Surrogate-model predictions

[surrogate r²SCAN] Si (Fd-3m), Mn migration by the interstitial mechanism, diamond-cubic, charge +2: migration barrier = 0.85 eV